# Approximate values from a learned model (not calculations)

ML-r2SCAN meta-GGA predicts that the (10-10) surface plane of Cr<sub>3</sub>Pb<sub>3</sub>N (space group P-6m2, hexagonal) has a work function of 4.01 eV.
ML-r2SCAN meta-GGA predicts that MnCuSn (space group Amm2) has a modulus of elasticity in shear of 42.1 GPa.
ML-r2SCAN+rVV10 predicts that non-crystalline SiCaBO<sub>x</sub> (Si:Ca:B = 76:19:5) (remark: a learned potential made the glass) has a formation energy E<sub>f</sub> of -3.02 eV atom⁻¹.
ML-r2SCAN+U gives BaNi2Sn2O7 (space group I4/mmm) (at 300 K) a κ<sub>lat</sub> without phonon-isotope scattering of 6.5 W/m·K.
ML-r2SCAN+rVV10 predicts that SrZn<sub>4</sub>PbO<sub>7</sub> (space group P6<sub>3</sub>mc, hexagonal) (remark: without LO-TO splitting) has a top zone-centre optical mode of 631 cm^-1.
ML-r2SCAN meta-GGA predicts that Co<sub>3</sub>Ir (space group Amm2, orthorhombic) has a Drude plasma energy ħΩ_p of 5.26 eV.
ML-HSE06 on a learned potential's paths gives migration of the Ba interstitial in Ba<sub>2</sub>Gd<sub>3</sub>AlB<sub>4</sub>O<sub>14</sub> (space group R-3c, rhombohedral) (ion charge: 2, path: the easiest) an E<sub>m</sub> of 0.95 eV.
ML-r2SCAN+rVV10 gives amorphous Si22Sn33Te45 (remark: a learned potential made the glass) a formation energy E<sub>f</sub> of -0.01 eV atom⁻¹.